A fitted model's guesses:

crystal & space group & theory & mean imaginary part of the interband dielectric function from 800 to 2500 nm \\
\hline
hexagonal Zn$_2$Cu$_3$Ca & P6/mmm & ML-r2SCAN meta-GGA & 29.2 \\
rhombohedral Al$_2$Ni$_3$Sc & R3 & ML-r2SCAN meta-GGA & 37.5 \\
rhombohedral BiCu$_6$ & R$\bar{3}$m & ML-r2SCAN meta-GGA & 41.1 \\
orthorhombic Rh$_6$VNb$_5$ & Immm & ML-r2SCAN meta-GGA & 54.0 \\
cubic AlGaIrCo & F$\bar{4}$3m & ML-r2SCAN meta-GGA & 24.0 \\
monoclinic PdAgZn$_8$Mg & C2/m & ML-r2SCAN meta-GGA & 54.9 \\
rhombohedral Zr$_4$ScS$_8$ & R$\bar{3}$m & ML-r2SCAN meta-GGA & 3.4 \\
Mo9Ge & P4/n & ML-r2SCAN meta-GGA & 59.3 \\
monoclinic Zn$_3$VAl$_2$Mn$_9$La$_8$ & C2/m & ML-r2SCAN meta-GGA & 46.0 \\
orthorhombic Rh$_7$Ag$_3$ZnMg$_{18}$La$_2$ & Amm2 & ML-r2SCAN meta-GGA & 46.8 \\
orthorhombic Sn$_2$ZrNb$_3$N$_2$ & Amm2 & ML-r2SCAN meta-GGA & 40.5 \\
monoclinic Al$_8$Pd$_2$Ir & C2/m & ML-r2SCAN meta-GGA & 36.0 \\
tetragonal Ru$_3$Mo & P4/mmm & ML-r2SCAN meta-GGA & 66.2 \\
trigonal Zn$_2$Ag$_2$CaSr & P$\bar{3}$m1 & ML-r2SCAN meta-GGA & 22.6 \\
triclinic Mo$_2$Sb$_3$P$_2$ & P$\bar{1}$ & ML-r2SCAN+rVV10 & 14.7 \\
cubic Pt$_2$Hf$_6$N & Fm$\bar{3}$m & ML-r2SCAN meta-GGA & 33.6 \\